Within ML-evGW0, CoS (P42/m) is found to have an estimated band gap of 1.0 eV.
Cs4Ag2WSiS8 (C2) was studied in ML-GW (G₀W₀@r2SCAN), where its estimated band gap equals 2.9 eV.
Within ML-HSE06 hybrid DFT, Hf2 In1 O6 Rb1 (Cmcm, no. 63) is found to have an estimated band gap of 4.9 eV.
Cl2 Mg3 Se2 (C2/m, no. 12) was studied in ML-HSE06 hybrid DFT, where its estimated band gap equals 3.8 eV.
Within ML-HSE06 hybrid DFT, Ba5 Ge2 N6 (C2/m, no. 12) is found to have an estimated band gap of 2.2 eV.
Within ML-HSE06 hybrid DFT, Cu3 Gd1 Nb7 O16 (Pmm2, no. 25) is found to have an estimated band gap of 0.0 eV.
CoOBr (Pmmn) was studied in ML-HSE06 hybrid DFT, where its estimated band gap equals 1.7 eV.
Within ML-HSE06 hybrid DFT, Ca1 K2 Pu1 Se4 (P2/m, no. 10) is found to have an estimated band gap of 1.4 eV.